Rough figures, taken from calculations and perturbed at random

monoclinic HfO2, substitutional N on the O site and In substituting for Hf side by side by approximate HSE06 -> complex binding energy, In_Hf(-1) + N_O(-1) → In_Hf–N_O(-2) 0.1 eV
α-Al2O3, interstitially diffusing C in charge state +4 by approximate r2SCAN (remark: r2SCAN's barrier changed by +0.65 eV from the smaller supercell to the larger, so it may not be converged in the cell's size) -> rate-limiting migration barrier (in all three dimensions) 3.96 eV
4H-SiC, nearest-neighbour pair of P occupying one C site and an extra C atom between lattice sites by approximate HSE06 (remark: P_C–C_i(+3) has rearranged away from the named sites) -> energy released by the reaction P_C(+1) + C_i(+2) → P_C–C_i(+3) -0.8 eV